C₁₂H₁₀Cu₂O₁₆ [P-1, No. 2]
functional: ML-r2SCAN+rVV10
shear modulus μ: 13.6 GPa

amorphous Al₂O₃–crystalline Ir₃MoN₄ interface, with 2 O/nm² at the interface
functional: ML-r²SCAN
remark: a learned potential made the glass
W_sep (unrelaxed): 2.18 J/m²

LiScZn17 [R3m]
functional: ML-r2SCAN+rVV10
predicted E_gap: 0.00 eV

glassy SiO₂–HfO₂ (92 mol% SiO₂, 8 mol% HfO₂)
functional: ML-r2SCAN+rVV10
remark: a learned potential made the glass
Young modulus: 69 GPa

amorphous In51Zn43As6 oxide
functional: ML-r2SCAN+rVV10
remark: a learned potential made the glass
Young modulus: 100 GPa

AlInAg₂Pd₂₀ [P4/mmm, No. 123]
functional: ML-r²SCAN
bulk modulus: 173 GPa

CuLuSnS₄ [I-4, No. 82]
functional: ML-r2SCANh
remark: without LO-TO splitting
highest-frequency Γ mode without LO–TO splitting: 369 cm-1

Ac₃Cu₄Ge₄ (121) surface [Immm, No. 71]
functional: ML-r²SCAN
E_surf: 0.98 J/m²

a-Zr₄₅W₃₂Mo₈B₁₅ (at.%)
functional: ML-r²SCAN
remark: a learned potential made the glass; the modulus is about 15% above a fully relaxed glass's
Young modulus: 123 GPa

Rh₃Sn₂S₂ [R-3m, No. 166], sulfur diffusing interstitially, path: the easiest
functional: ML-r2SCAN on a learned potential's paths
diffusion energy barrier: 0.69 eV

RhTe₂ deposited on CdTe(001)
functional: ML-r2SCAN with HSE06 band edges
remark: this method failed a lab check
electron barrier height: 0.74 eV

zirconium (Zr) [P6₃/mmc, No. 194], Ta as a dilute alloying solute
functional: ML-r²SCAN
E_sol relative to the pure solute element: 0.73 eV

glassy (Y₂O₃)₀.₆₁₃(TeO₂)₀.₃₈₇
functional: ML-r2SCAN+rVV10
remark: a learned potential made the glass
Young modulus: 90 GPa

tetragonal TaP(103)/tetragonal HfO₂(100) contact
functional: ML-r2SCAN+rVV10 with HSE06 band edges
remark: this method failed a lab check
electron barrier height: 2.50 eV

TaN-terminated Ta₂N(11−21)/Os(0001) interface
functional: ML-r2SCAN+rVV10
remark: this method failed a lab check
interface separation energy: 5.16 J/m²

Ba₂CaMoO₆ (010) surface [P2₁/c, No. 14], from the bulk band edges
functional: ML-HSE06
IP: 6.88 eV